Estimates from a network trained on simulations for real and hypothetical materials (not calculations).

| compound | functional | remark | avg. bond length [Å] |
|---|---|---|---|
| non-crystalline tin-selenium (59 at.% Sn and 41 at.% Se) | ML-r2SCAN+rVV10 | a learned potential made the glass | 2.749 |
| non-crystalline titanium-silver-tellurium (24 at.% Ti, 19 at.% Ag and 57 at.% Te) | ML-r2SCAN+rVV10 | a learned potential made the glass | 2.786 |
| non-crystalline La14.9Al14.9Mg12.8O57.4 | ML-r2SCAN+rVV10 | a learned potential made the glass | 2.167 |
| non-crystalline Al21.7Hf15.5Si4.6O29.1N29.1 | ML-r2SCAN+rVV10 | a learned potential made the glass | 1.966 |
| amorphous molybdenum-silicon (79 at.% Mo and 21 at.% Si) | ML-r2SCAN meta-GGA | a learned potential made the glass | 2.826 |
| amorphous N94B6 oxynitride with 45% N | ML-r2SCAN+rVV10 | a learned potential made the glass | 1.777 |
| amorphous Ge55Ti30Bi15 oxide | ML-r2SCAN+rVV10 | a learned potential made the glass | 1.901 |
| non-crystalline B31.1Mg5.7Zr3.6O59.6 | ML-r2SCAN+rVV10 | a learned potential made the glass | 1.621 |